Estimated by a model fitted to DFT

According to ML-predicted r2SCAN+rVV10, a film of body-centered tetragonal In(110) on zircon-type ZrSiO4(110) (remark: this method failed a lab check: work of separation) has a work of separation of 0.36 J m-2.
At the ML-predicted r2SCAN+rVV10 level, a film of orthorhombic BaBr2(100) on tetragonal ZrO2(001) shows a work of separation of 0.55 J m-2.
According to ML-predicted r2SCAN+rVV10, a film of hexagonal WN(0001) on orthorhombic MgB4(100) (remark: this method failed a lab check: work of separation) has a work of separation of 3.87 J m-2.
At the ML-predicted r2SCAN+rVV10 level, a film of hexagonal TaSi2(0001) on hexagonal Ru(0001) shows a work of separation of 5.6 J m-2.
At the ML-predicted r2SCAN+rVV10 level, a film of tetragonal V3B2(110) on cubic Ca3SnO(110) (remark: this method failed a lab check: work of separation) shows a work of separation of 2 J m-2.
According to ML-predicted r2SCAN+rVV10, a film of TiO2(110) (P4_2/mnm) on hexagonal LiO(10-12) has a work of separation of 0.73 J m-2.
According to ML-predicted r2SCAN+rVV10, a film of η′-Cu6Sn5(001) on cubic CsBr(110) (remark: this method failed a lab check: work of separation) has a work of separation of 0.5 J m-2.
According to ML-predicted r2SCAN+rVV10, a film of cubic LaPb3(111) on trigonal HfTe2(0001) has a work of separation of 0.55 J m-2.
At the ML-predicted r2SCAN+rVV10 level, Fm-3m Pt(111) on Fm-3m LiCl(100) (remark: this method failed a lab check: work of separation) shows a work of separation of 0.56 J m-2.
According to ML-predicted r2SCAN+rVV10, Pm-3n V3Sb(111) on P63/mmc Be(0001) has a work of separation of 3.58 J m-2.
According to ML-predicted r2SCAN+rVV10, R3m NiS(10-11) on P6/mmm LaGa2(0001) has a work of separation of 3.24 J m-2.
At the ML-predicted r2SCAN+rVV10 level, a film of monoclinic Co2Al9(001) on L12 VRh3(100) shows a work of separation of 6 J m-2.
At the ML-predicted r2SCAN+rVV10 level, AgMg(110) on Ta-ended Ta2N(10−11) (ε-Fe2N structure) (remark: this method has passed no lab check, and failed one on pairs that react) shows a work of separation of 2.95 J m-2.
At the ML-predicted r2SCAN+rVV10 level, a film of tetragonal Sn(110) on monoclinic Sr2Ru3O10(100) shows a work of separation of 1.68 J m-2.
At the ML-predicted r2SCAN+rVV10 level, a film of cubic TiRu(110) on cubic LaS(100) shows a work of separation of 2.09 J m-2.
At the ML-predicted r2SCAN+rVV10 level, a film of cubic LaP(100) on rhombohedral Sb2Te2Se(0001) shows a work of separation of 0.43 J m-2.